Machine-learning estimates, not calculations

When ZnPtF6(01-12) deposited on BiGaO3(010) is calculated with ML-estimated r2SCAN+rVV10, the interfacial work of separation is 0.41 J/m².
We ran ML-estimated r2SCAN+rVV10 on PdCoO2(01-12) deposited on LaCd(111) and found that its interfacial work of separation is 2.84 J/m².
When HfMo2(111) deposited on K2SiF6(111) is calculated with ML-estimated r2SCAN+rVV10 (remark: this method failed a lab check: work of separation), the interfacial work of separation is 0.96 J/m².
We ran ML-estimated r2SCAN+rVV10 on bcc W(100) deposited on AlGaAs2(100) [zincblende (110)] (remark: this method failed a lab check: work of separation) and found that its interfacial work of separation is 3.46 J/m².
We ran ML-estimated r2SCAN+rVV10 on the rock salt-type ZrN(110)–Pb(111) interface (remark: this method has passed no lab check, and failed one on pairs that react) and found that its interfacial work of separation is 1.77 J/m².
When Ni2Ge(101) deposited on ThCl4(100) is calculated with ML-estimated r2SCAN+rVV10 (remark: this method failed a lab check: work of separation), the interfacial work of separation is 0.35 J/m².
We ran ML-estimated r2SCAN+rVV10 on ScSi(111) deposited on PtSe2(0001) and found that its interfacial work of separation is 1.01 J/m².
We ran ML-estimated r2SCAN+rVV10 on P63/mmc Zn(0001) on F-43m GaAs(110) (remark: this method failed a lab check: work of separation) and found that its interfacial work of separation is 0.64 J/m².